ML estimates:

ML-DFT (r2SCAN) run on (001)-oriented Mn3RhAs4 surface (No. 6) finished: E_ad of F using r²SCAN = -0.72 eV